These calculated values have been blurred a little, so none is exact

A carbon–titanium defect pair (C_O–Ti_Zr) in m-zirconium(IV) oxide was studied in approximate HSE06 (remark: the host may rearrange around C_O–Ti_Zr(+6); C_O–Ti_Zr(+6) may not be converged), where its transition level above valence band (+6/+4) equals 2.71 eV.
Within approximate HSE06, Mg on Si's site next to a vacancy of O in alpha-quartz SiO2 (P3221) is found to have a transition level above valence band (-1/-2) of 5.17 eV.